{"compound": "GeO2", "space_group": "P3_221", "system": "V_O", "method": "ML-DFT-HSE06", "remark": "further charges may be stable", "(−/0) defect level above the top of the valence band [eV]": 5.42}
{"compound": "GaN3Sc2", "space_group": "P-3m1", "system": "N_i, in the growth that favours it most", "method": "ML-r²SCAN with HSE06 band edges", "remark": "further charges may be stable", "midgap formation energy [eV]": 4.53}
{"compound": "ScPd2Ga/AlGaN2(000-1) contact", "method": "ML-r²SCAN with HSE06 band edges", "remark": "this method failed a lab check", "Φ_Bn [eV]": 1.60}
{"compound": "glassy Se0.48Ge0.35Te0.17", "method": "ML-DFT-HSE06", "remark": "a learned potential made the glass", "estimated electronic gap not counting tail states [eV]": 1.77}
{"compound": "Rb2SrCdI6", "space_group": "I4/m", "system": "(110) surface", "method": "ML-r²SCAN+rVV10", "E_surf [J/m^2]": 0.22}
{"compound": "CSi", "space_group": "P3m1", "system": "P_Si, in the growth that favours it most", "method": "ML-r²SCAN with HSE06 band edges", "remark": "further charges may be stable", "midgap formation energy [eV]": -0.09}
{"compound": "a-Al2O3/La3Zr interface, with 4.5 O/nm² at the interface", "method": "ML-DFT-r2SCAN", "remark": "a learned potential made the glass; this method failed a lab check", "effective workfunction Φ_eff [eV]": 3.22}
{"compound": "Ti2AlN/AlGaN2(0001) contact", "method": "ML-DFT-r2SCAN", "interface energy E_int [J/m^2]": -2.01}
{"compound": "melt-quenched amorphous Ca0.5Ti0.34W0.16", "method": "ML-DFT-r2SCAN", "remark": "a learned potential made the glass", "mass density [g cm⁻³]": 3.65}
{"compound": "K3AuSi4", "space_group": "Pmmn", "method": "ML-r²SCAN, averaged at 300 K, over all directions", "average hole effective mass [m_0]": 0.54}
{"compound": "Cs2I8Pb2SeTc", "space_group": "Fm-3m", "method": "ML-r²SCAN+rVV10", "conduction-band effective mass [m_0]": 0.96}
{"compound": "Rb3In3Sb2AsN", "space_group": "Pbca", "method": "ML-DFT-r2SCAN", "hole effective mass [m_0]": 0.62}